1. tetragonal zinc orthotitanate, Cl atom occupying an O lattice site (ClO), defect formation energy minimized over growth conditions: ML-r2SCAN with HSE06 band edges (remark: further charges may be stable) formation energy with Fermi level in mid gap 0.27 eV
2. AgSr2GaSe4 (space group I-42m), (101) surface, from the bulk band edges: ML-HSE06 ionization potential 4.90 eV
3. W3Sb deposited on SiO2: ML-r²SCAN (remark: a learned potential made the glass; this method failed a lab check) effective work function 4.39 eV
4. P6/mmm NbB2 (10-11) on a Fm-3m LaP (100) substrate: ML-r2SCAN+rVV10 (remark: this method failed a lab check) work of separation 1.56 J/m²
5. a-YTiOx (Y:Ti = 58:42): ML-r2SCAN with HSE06's shift (remark: a learned potential made the glass; this method failed a lab check) predicted Tauc gap 4.47 eV
6. CaSe16Ti8 (space group P-3m1): ML-r2SCAN+rVV10 energy of formation -1.38 eV per atom
7. Ge(SeO3)2 (space group Pa-3): ML-r²SCAN mean linear thermal expansion at 300 K 8.3 ppm/K
8. Hf2O5S2Tb2 (space group I4/mmm): ML-r²SCAN electronic permittivity by r2SCAN 4.82
9. amorphous W39B32Bi29 oxide: ML-r2SCAN+rVV10 (remark: a learned potential made the glass) formation energy -2.12 eV/atom
10. AlGaN2 (space group P3m1), C atom occupying a N lattice site (CN): ML-r2SCAN with HSE06 band edges (remark: further charges may be stable) transition level above valence band (+1/0) 0.58 eV
11. Aea2 Si2CN4(100) on Pnma MoO3(100): ML-r2SCAN+rVV10 (remark: this method failed a lab check) work of separation 0.67 J/m²
12. P-6m2 NbN (10-10) on a P63/mmc BN (0001) substrate: ML-r2SCAN+rVV10 (remark: this method failed a lab check) work of separation 0.39 J/m²
13. Ba3H2Si2O6 (space group R-3m): ML-r2SCAN+rVV10 hole mass 3.09 m_e
14. BiNbO9Sr3Zr (space group P-1): ML-r²SCAN mean lattice thermal conductivity with one isotope of each element at 300 K by the Boltzmann equation in r2SCAN 1.68 W/(m K)
15. interface between Co (0001) and NaF (110): ML-r2SCAN+rVV10 with HSE06 band edges electron barrier 3.36 eV
16. Cs2Sn3Po(CO3)2F2 (space group R3m): ML-PBE0 energy of formation -1.61 eV per atom
17. Fm-3m KCl (100)/Fd-3m Ge (110) junction: ML-r2SCAN+rVV10 with HSE06 band edges valence offset (film less substrate) -3.33 eV
18. NSi10V4 (space group I4/mmm): ML-r²SCAN plasma frequency 2.68 eV
19. LaThSiO4N (space group P21/c), (11-1) surface, from the bulk band edges: ML-HSE06 ionization potential 5.66 eV
20. CuPd(110) on SiO2(100) (rutile structure): ML-r2SCAN+rVV10 (remark: this method failed a lab check) work of separation 0.45 J/m²
21. a-Ge–Se–S (25 at.% Ge, 24 at.% Se and 51 at.% S): ML-r2SCAN+rVV10 (remark: a learned potential made the glass) Young's modulus 12.4 GPa
22. interface between Y (0001) and CeO2 (110): ML-r2SCAN+rVV10 (remark: this method failed a lab check) work of separation 3.29 J/m²
23. β-Al1.25In0.25Ga0.5O3/β-Al1.25In0.5Ga0.25O3 heterojunction (substrate: β-In0.25Ga1.75O3(010)): an ML model of a dielectric-dependent hybrid with spin–orbit coupling (remark: this method failed a lab check) electron barrier from the first layer into the second -0.28 eV
24. Br6CoZn2 (space group P21/c): ML-r2SCAN+U+rVV10 hole mass 4.2 m_e
25. Y2IrGe (space group P21/m): ML-r²SCAN bulk modulus 95 GPa
26. thorium dioxide (ThO2) (space group P42/mnm), (211) face: ML-r²SCAN adsorption energy of H by r2SCAN 0.85 eV
27. GeNi3O8 (01-15) (space group R-3m), from the bulk band edges: ML-r²SCAN ionization potential 7.47 eV
28. KNbO5V (space group Pnma): ML-r2SCAN+U (remark: without LO-TO splitting) top optical phonon 1012 cm⁻¹
29. Ge0.9375Sn0.0625/Pd0.40625Ge0.59375 on Si(001): ML-HSE06 with spin–orbit coupling (remark: this method failed a lab check) electron barrier from the first layer into the second -0.12 eV
30. CdH10C6O2 (space group P21/c): ML-HSE06 predicted band gap 5.13 eV
31. BeH4Rb2 (space group Pnma), neutral vacant Be site (VBe), Be-rich limit: ML-r²SCAN defect formation energy 2.51 eV
32. thallium in iridium at 900 K: ML-r²SCAN free energy of segregation to grain boundaries -1.10 eV